Does anyone have the ML-estimated refractive index of La₁.₈FeB₀.₂SbO₇ handy?
It's 2.08.

Ca0.405Sr0.336Ba0.2461Au0.013F2 is characterized by an ML-estimated optical refractive index of 1.43.